* amorphous Si76N24: ML-r²SCAN (remark: a learned potential made the glass) density (d) 3.37 g cm⁻³
* a-SiO2–HfO2 (79 mol% SiO2, 21 mol% HfO2): ML-r2SCAN+rVV10 (remark: a learned potential made the glass) density (d) 3.44 g cm⁻³